Neural-network predictions for real and hypothetical materials.

ML-r2SCAN meta-GGA run on trigonal Ga2OF4 in P3_1 finished: electronic permittivity by r2SCAN = 2.57
ML-r2SCAN+rVV10 run on two-layer GeCl4O12 (remark: this method failed a lab check) finished: work of separation = 0.238 J/m²
ML-r2SCAN+rVV10 run on amorphous Zr55Hf21Y13Ir11 oxide (remark: a learned potential made the glass) finished: density = 6.70 g/cm³
ML-r2SCAN with HSE06's shift run on amorphous Zr32Hf29Si25Ta14 oxide (remark: a learned potential made the glass; this method failed a lab check) finished: estimated Tauc gap = 5.18 eV
ML-r2SCAN meta-GGA run on orthorhombic MgNAl in Amm2, (120)-oriented surface finished: surface energy = 1.27 J/m2
ML-DFT (PBEsol) run on rhombohedral Ru9VB2Sb6 in R-3m finished: shear modulus = 86 GPa
ML-r2SCAN meta-GGA run on amorphous Sn0.84Ti0.16O2 (remark: a learned potential made the glass) finished: static dielectric constant = 15.8
an ML model of the study of adsorption in HSE06 (starting from r2SCAN's structures) run on cubic TiSn3Sb5 in P-43n, (110)-oriented surface finished: adsorption energy of Cl by HSE06 = -1.06 eV
ML-HSE06 hybrid DFT run on orthorhombic Mg2InPN4 in Pmn2_1, In_N center (remark: further charges may be stable) finished: transition level above valence band (+1/0) = 2.50 eV
ML-HSE06 with spin–orbit coupling run on GaAsP (93.75% P)/InGaP (12.5% In) interface, strained to InP (001) (remark: this method failed a lab check) finished: electron barrier from the first layer into the second = 0.09 eV
ML-DFT (PBEsol) run on hexagonal SrPd2Ag3 in P6/mmm, (21-30)-oriented surface finished: work function = 3.65 eV
ML-r2SCAN meta-GGA run on amorphous SiO2/HfO2 interface modified by an oxide layer of 75 at.% Ra and 25 at.% Nb on a cation basis (remark: a learned potential made the glass; this method failed a lab check; the HfO2 is largely crystalline) finished: threshold shift = -0.990 V